Estimates for ideal, clean interfaces

| compound | functional | remark | work of separation [J/m²] |
|---|---|---|---|
| film of palmierite-type Ba3P2O8 (0001) on monoclinic Ta2O5 (100) | ML-estimated r2SCAN+rVV10 | - | 0.5 |
| C2/c Y2SiO5(20-1) on Cmcm InVO4(010) | ML-estimated r2SCAN+rVV10 | - | 1.2 |
| P63/mcm Ti5Si3(10-10) on R-3c IrF3(10-14) | ML-estimated r2SCAN+rVV10 | this method failed a lab check: work of separation | 5.3 |
| film of orthorhombic BaPd (010) on rhombohedral KLaS2 (10-14) | ML-estimated r2SCAN+rVV10 | this method failed a lab check: work of separation | 0.8 |
| film of tetragonal Y2BiO2 (001) on cubic MgAu (111) | ML-estimated r2SCAN+rVV10 | - | 2.2 |
| film of cubic FeNi3 (110) on tetragonal Ti4O5 (101) | ML-estimated r2SCAN+rVV10 | - | 4.1 |
| film of cubic YP (100) on rock-salt TbAs (100) | ML-estimated r2SCAN+rVV10 | - | 1.6 |
| film of hexagonal Ho (0001) on rhombohedral B6As (10-11) | ML-estimated r2SCAN+rVV10 | this method failed a lab check: work of separation | 3.9 |